Estimated by a model fitted to DFT

* HfO2 (space group Pca21), Ta on Hf's site next to interstitial N: ML-predicted HSE06 (remark: shallow levels aren't counted) ε(2−/−) − Ev 5.17 eV
* 4H-SiC (space group P63mc), Al-Al pair (AlC–AlSi): ML-HSE06 (remark: shallow levels aren't counted) ε(−/0) − Ev 1.58 eV
* diamond cubic Si (space group Fd-3m), Pd-Co pair (Pd_Si–Co_i): ML-estimated HSE06 (remark: shallow levels aren't counted) ε(−/0) − Ev 0.89 eV
* monoclinic ZrO2, Hf-Sb pair (HfZr–SbZr): ML-predicted HSE06 Eb for Hf_Zr (q = 0) + Sb_Zr (q = -1) ⇌ (Hf_Zr–Sb_Zr) (q = -1) (> 0 is attractive) 0.01 eV
* θ-Al2O3 (space group C2/m), Ga on O's site next to interstitial Cr: ML-estimated HSE06 Eb for Ga_O (q = 0) + Cr_i (q = +1) ⇌ (Ga_O–Cr_i) (q = +1) (> 0 is attractive) 1.77 eV
* cubic BN (space group F-43m), vacancy-K pair (V_B–K_i): ML-predicted HSE06 Eb for V_B (q = 0) + K_i (q = +1) ⇌ (V_B–K_i) (q = +1) (> 0 is attractive) 1.88 eV
* wurtzite GaN, Zr interstitial migration, neutral: surrogate r²SCAN migration barrier 1.66 eV